Learned estimates of DFT results for known or invented materials (not simulated directly).

## Ge6Sn5 (space group C2/c, #15)
ML-r2SCAN, quasi-harmonic to first order results
average linear CTE at 300 K (r2SCAN): 6.9 ppm/K

## BiScO3–PbHfO3 heterointerface grown on LaScO3(001)
an ML model of a dielectric-dependent hybrid+SOC results
remark: this method failed a lab check
VBO (BiScO3 − PbHfO3): -0.09 eV

## molybdenum (space group Im-3m, #229), dilute Al solute
ML-r2SCAN results
ΔH_sol (elemental solute reference): -0.65 eV

## Ti3Ir/Ge (110) interface
ML-r2SCAN with HSE06 band edges results
remark: this method failed a lab check
Schottky barrier height for electrons: 0.50 eV